Estimates from a network trained on simulations for known or invented materials (not calculations)

| Compound | Symmetry | Case | Theory | Work function φ [eV] |
|---|---|---|---|---|
| HfZrAl6 | P4/mmm | (100) surface | ML-DFT-PBEsol | 4.15 |
| (213̄4)-oriented rhombohedral LaAuSbS surface | R3̄m | - | ML-r2SCAN+rVV10 | 3.99 |
| (0 1 0)-oriented monoclinic Li₆Ni₉CoO₂₀ surface | C2/m | - | ML-DFT-r2SCAN | 5.28 |
| (1 1 0)-oriented tetragonal Y₄Sc surface | I4/mmm | - | ML-DFT-r2SCAN | 3.18 |
| HfWSi4 | P6/mmm | (10-12) surface | ML-DFT-r2SCAN | 4.45 |
| (1 0 1̄)-oriented monoclinic Y₃Au₄In₇ surface | C2/m | - | ML-DFT-r2SCAN | 4.06 |
| (1 1 0)-oriented tetragonal Zn₄MgPdSi₂ surface | I4/mcm | - | ML-DFT-PBEsol | 4.13 |
| (112̄4)-oriented hexagonal ScVP₄ surface | P6/mmm | - | ML-DFT-PBEsol | 4.58 |
| (0001)-oriented rhombohedral Sc₂Fe₃Co surface | R3̄m | - | ML-DFT-r2SCAN | 3.03 |
| (1 1 0)-oriented cubic AgAsO₃ surface | F4̄3m | - | ML-DFT-r2SCAN | 6.14 |
| MnPd5Bi | Pmm2 | (112) surface | ML-DFT-r2SCAN | 4.57 |
| (0 1 0)-oriented orthorhombic MgVN₂ surface | Pna2₁ | - | ML-DFT-r2SCAN | 3.22 |
| (1 0 0)-oriented tetragonal Co₄Pd₅ surface | I4/mmm | - | ML-DFT-r2SCAN | 4.54 |
| (101̄0)-oriented hexagonal MoNa₄N₃ surface | P6₃/mmc | - | ML-r2SCAN+rVV10 | 2.37 |
| (1 1 0)-oriented cubic Ag₂Pd₃B surface | P4₃32 | - | ML-DFT-r2SCAN | 4.40 |
| (1 0 0)-oriented cubic ScCrNi₄ surface | F4̄3m | - | ML-DFT-r2SCAN | 4.37 |